Surrogate-model predictions

* anatase TiO2, Ga in place of one O atom next to Se in place of one O atom: surrogate HSE06 (remark: shallow levels aren't counted) transition level above valence band (+5/+3) 2.23 eV
* 4H-SiC (P63mc), Sr on C's site next to vanadium (V, which isn't a vacancy) on Si's site: surrogate HSE06 (remark: shallow levels aren't counted) charge-state transition level (0/1+) referenced to the VBM 1.34 eV
* bixbyite In2O3, C in place of one O atom next to a Cr interstitial: ML-HSE06 (remark: shallow levels aren't counted) E(+4/+2) − E_VBM 1.83 eV
* crystalline InGaZnO4, with Ga and Zn ordered in rows, Na at a site normally held by In adjacent to the Nb_Ga substitutional defect: surrogate HSE06 (remark: shallow levels aren't counted) +1/0 charge-state transition energy above the VBM 0.36 eV
* bulk hexagonal BN, interstitial Co next to interstitial K: ML-predicted HSE06 (remark: shallow levels aren't counted) +1/0 thermodynamic level (from VBM) 3.61 eV
* wurtzite GaN, single F interstitial as a nearest neighbour of a single Na atom replacing Ga: estimated HSE06 (remark: shallow levels aren't counted) ε(-2/-3) above the valence band maximum 2.14 eV
* β-Si3N4 (P63/m), Be_Si substitutional defect next to one P atom in place of a host N atom: ML-estimated HSE06 (remark: shallow levels aren't counted) +3/+2 thermodynamic level (from VBM) 0.74 eV
* zinc-blende ZnS, complex of a single Zr atom replacing Zn and one W atom in place of a host Zn atom at nearest-neighbour separation: surrogate HSE06 (remark: shallow levels aren't counted) location of ε(+3/+2) above the valence band edge 1.19 eV
* HfZrO4 (Pc), Ga at a Hf site next to an extra, interstitial Cu atom, an ordered alloy: estimated HSE06 (remark: shallow levels aren't counted) ε(+2/+1) referenced to the valence band edge 0.76 eV
* hexagonal La2O3, oxygen interstitial beside a Cu_i interstitial: ML-predicted HSE06 (remark: shallow levels aren't counted) transition level above valence band (0/-1) 2.3 eV
* germanium, Zn-on-Ge substitution as a nearest neighbour of substitutional Sn on the Ge site: surrogate HSE06 (remark: shallow levels aren't counted) ε(-1/-2) referenced to the valence band edge 0.18 eV
* silicon, Te substituting for Si paired with a Co interstitial: surrogate HSE06 (remark: shallow levels aren't counted) thermodynamic +2/+1 level above the valence band 0.33 eV
* monoclinic ZrO2, In on Zr's site next to Mg on Zr's site: ML-estimated HSE06 (remark: shallow levels aren't counted) 0/-1 level relative to the VBM 1.01 eV
* SiGe, ordered as zinc blende (the real alloy is random), O atom occupying a Ge site next to a Cu interstitial: estimated HSE06 (remark: shallow levels aren't counted) transition level above valence band (+1/-1) 0.68 eV
* 2H-AlN, Cl on N's site next to Ta on Al's site: ML-predicted HSE06 (remark: shallow levels aren't counted) 0/-1 charge-state transition energy above the VBM 5.38 eV
* wurtzite ZnO, nearest-neighbor pair of Re on the Zn site and In at a Zn site: surrogate HSE06 (remark: shallow levels aren't counted) energy of the +4/+3 transition above the valence band top 0.7 eV
* cassiterite (SnO2), fluorine atom occupying an oxygen site beside calcium on the tin site: ML-estimated HSE06 (remark: shallow levels aren't counted) thermodynamic 0/-1 level above the valence band 0.91 eV
* polar orthorhombic HfO2, Be substituting for Hf and one In atom in place of a host Hf atom on neighbouring sites: ML-HSE06 (remark: shallow levels aren't counted) ε(-1/-3) above the valence band maximum 1.8 eV
* cubic Y2O3 (Ia-3), nearest-neighbor pair of a zinc atom occupying an yttrium site and a potassium atom occupying an yttrium site: surrogate HSE06 (remark: shallow levels aren't counted) ε(0/-1) referenced to the valence band edge 1.08 eV
* α-Al2O3, C_O-In_Al complex: ML-predicted HSE06 (remark: shallow levels aren't counted) transition level for +2/0 relative to the VBM 2.92 eV
* 2H-MoS2, 1NN complex of Fe at an interstitial site with As at a site normally held by Mo: ML-HSE06 (remark: shallow levels aren't counted) thermodynamic charge transition level (+1/0) from the valence band 0.95 eV
* alpha-SnO (P4/nmm), Be_i-Cu_i complex: estimated HSE06 (remark: shallow levels aren't counted) transition level for +3/+1 relative to the VBM 0.55 eV
* zircon-type ZrSiO4, 1NN complex of an interstitial F atom with the Be-on-Si substitution: ML-predicted HSE06 (remark: shallow levels aren't counted) -1/-2 level, VBM-referenced 2.64 eV
* ceria (CeO2), Ti_Ce-Zr_Ce complex: surrogate HSE06 (remark: shallow levels aren't counted) transition level above valence band (0/-1) 3.21 eV